Rough figures, taken from calculations and perturbed at random

Calculations on the complex formed by substitutional B on the Si site and substitutional vanadium on the Si site in 4H-silicon carbide with approximate HSE06 hybrid DFT yield a binding energy for B_Si′ + vanadium_Si× → (B_Si–vanadium_Si)′ (energy cost of separating the pair) of -0.33 eV.